Estimates for ideal, clean interfaces

C15 ZrW₂ (100) deposited on monoclinic ZnAs₂ (100) by surrogate r2SCAN+rVV10 (remark: this method failed a lab check: work of separation) → ideal work of separation 2.89 J/m²
orthorhombic Sr₃GeO (100) deposited on monoclinic TiS₃ (001) by surrogate r2SCAN+rVV10 → ideal work of separation 1.36 J/m²
bcc Nb (100) deposited on C15 YRh₂ (100) by surrogate r2SCAN+rVV10 → ideal work of separation 4.51 J/m²
cubic Pd₃Sn (111) deposited on tetragonal NbTe₄ (100) by surrogate r2SCAN+rVV10 → ideal work of separation 1.18 J/m²
hexagonal LiO (101̄0) deposited on β-Ba₂TiO₄ (001) by surrogate r2SCAN+rVV10 → ideal work of separation 1.04 J/m²
fcc Au (110) deposited on Td-TaIrTe₄ (001) by surrogate r2SCAN+rVV10 → ideal work of separation 0.96 J/m²
Fm-3m Yb(100) on Fd-3m Si(100) by surrogate r2SCAN+rVV10 (remark: this method failed a lab check: work of separation) → ideal work of separation 3.44 J/m²
MAX-phase V₂GaC (0001) deposited on cubic Ni₃Ge (110) by surrogate r2SCAN+rVV10 → ideal work of separation 5.21 J/m²
orthorhombic Ag₂SO₄ (011) deposited on cubic CuBr (110) by surrogate r2SCAN+rVV10 → ideal work of separation 0.55 J/m²
cubic GaAs (100) deposited on defect chalcopyrite ZnIn₂Se₄ (001) by surrogate r2SCAN+rVV10 → ideal work of separation 1.93 J/m²
Fm-3m YSe(100) on Pm-3m ThRh3(100) by surrogate r2SCAN+rVV10 → ideal work of separation 3.13 J/m²
fcc Pt (100) deposited on tetragonal BaNb₄O₆ (001) by surrogate r2SCAN+rVV10 → ideal work of separation 2.31 J/m²
tetragonal Sn (110) deposited on CsCl-type LiTl (111) by surrogate r2SCAN+rVV10 → ideal work of separation 1.33 J/m²
cubic CdS (100) deposited on tetragonal AcOBr (001) by surrogate r2SCAN+rVV10 → ideal work of separation 0.59 J/m²
fcc Al (110) deposited on cubic Cu₃Au (100) by surrogate r2SCAN+rVV10 → ideal work of separation 2.96 J/m²
tetragonal Ba₂Nb₅O₉ (001) deposited on tetragonal CuBSe₂ (101) by surrogate r2SCAN+rVV10 (remark: this method failed a lab check: work of separation) → ideal work of separation 0.94 J/m²
hexagonal Na₃As (0001) deposited on zinc-blende AlSb (110) by surrogate r2SCAN+rVV10 → ideal work of separation 0.41 J/m²
cubic ZrC (100) deposited on cubic SrTe (100) by surrogate r2SCAN+rVV10 (remark: this method failed a lab check: work of separation) → ideal work of separation 0.57 J/m²
Ba (110)/MoO₂ (010) stack by surrogate r2SCAN+rVV10 (remark: this method has passed no lab check, and failed one on pairs that react) → ideal work of separation 2.31 J/m²
CrB-type NiB (010) deposited on tetragonal RbN₃ (001) by surrogate r2SCAN+rVV10 (remark: this method failed a lab check: work of separation) → ideal work of separation 0.5 J/m²
cubic RuAl (100) deposited on hexagonal Zr₃Al₃C₅ (0001) by surrogate r2SCAN+rVV10 → ideal work of separation 4.88 J/m²
Pm-3m YMg(111) on R-3c Al2O3(0001) by surrogate r2SCAN+rVV10 (remark: this method failed a lab check: work of separation) → ideal work of separation 2.29 J/m²
rhombohedral PdCoO₂ (011̄2) deposited on rhombohedral LaCuO₂ (011̄2) by surrogate r2SCAN+rVV10 (remark: this method failed a lab check: work of separation) → ideal work of separation 1.56 J/m²
rhombohedral CaCN₂ (112̄0) deposited on cubic Ar (100) by surrogate r2SCAN+rVV10 → ideal work of separation 0.15 J/m²